Machine-learning estimates, not calculations

cubic In2O3, substitutional La impurity at the In site neighboring a substitutional N impurity at the O site by ML-HSE06 (remark: shallow levels aren't counted) -> (+4/+3) thermodynamic transition level above the valence band edge 0.89 eV
β-SiC, substitutional Ga impurity at the C site neighboring a substitutional N impurity at the C site by ML-predicted HSE06 -> E_bind (Ga_C[+1] + N_C[+1] ⇌ (Ga_C-N_C)[+2], positive = bound) -0.03 eV
zinc blende Si0.5Ge0.5, substitutional B impurity at the Ge site neighboring a substitutional Se impurity at the Si site, ordered alloy structure by estimated HSE06 -> E_bind (B_Ge[-1] + Se_Si[+2] ⇌ (B_Ge-Se_Si)[+1], positive = bound) 0.64 eV
2H-AlN, substitutional B impurity at the Al site neighboring a substitutional Br impurity at the N site by estimated HSE06 (remark: shallow levels aren't counted) -> acceptor ionization energy (0/-1) 5.46 eV